# Machine-learning estimates for real and hypothetical materials

Calculations on β-PbF2(111) grown on hexagonal molybdenum diselenide (0001) with ML-r²SCAN+rVV10 (remark: this method failed a lab check) yield a work of separation W_sep of 0.32 J/m^2. With ML-r²SCAN+U, we obtain for AsIn2MoO8 (Cmmm) (for T = 300 K) an isotopically pure lattice thermal conductivity of 15.3 W/m·K.